* RbO(001) on TlBr(110): ML-r2SCAN+rVV10 with HSE06 band edges E$_{v}$(film) - E$_{v}$(substrate) 1.6 eV